The numbers that follow are not calculations or measurements: all are machine-learned estimates of what the specified method would give. Some random noise has been added.

If ML-HSE06 is used for chromium on a lattice site neighboring sodium on a lattice site in Si, the resulting binding energy (positive if they attract) (between neutral defects) is 1.2 eV.
Next is the complex formed when an interstitial Fe atom joins a vacancy whose nearest neighbours include two S in diamond-cubic germanium (Fd-3m), where ML-HSE06 puts the interstitial detachment energy (cost of moving the added interstitial far from the cluster, all species neutral) at 2.7 eV.
In ML-HSE06, the E_bind (neutral pair from neutral constituents, > 0 is attractive) associated with Pt on Ge's site next to interstitial Pt in diamond-cubic Ge (Fd-3m) is 1.2 eV.
ML-HSE06 | Ba on Si's site next to interstitial Pt in diamond cubic Si (Fd-3m) | association energy (neutral pair from neutral constituents, positive = bound) | 2.5 eV
We report the ML-HSE06 stepwise interstitial binding energy for the defect in diamond cubic silicon (Fd-3m) made by adding an interstitial Nb atom to a vacant site bordered by two Sn in substitutional positions (remark: all defects neutral) as 2.1 eV.
Note that the ML-HSE06 interstitial trapping energy (energy before capture minus energy after, neutral charge states throughout) for the Nb_i defect attached to a monovacancy with one C substituted in its first shell in diamond-cubic Ge (Fd-3m) is 4.4 eV.
For interstitial S next to interstitial Ta in zinc-blende SiGe (F-43m, an ordered alloy), the binding energy (positive if they attract) (between neutral defects) at the ML-HSE06 level of theory is 0.7 eV.
For a vacancy with two Mg and one Zn on neighbouring lattice sites in diamond cubic Si, ML-HSE06 gives the total binding energy (energy released on assembling the neutral cluster from isolated neutral defects) as 5.7 eV.
The ML-HSE06 value of the binding energy of the complex (positive = bound) for neutral defects for Fe on Ge's site next to Mn on Si's site in zinc-blende SiGe (F-43m, an ordered alloy) is 1.8 eV.
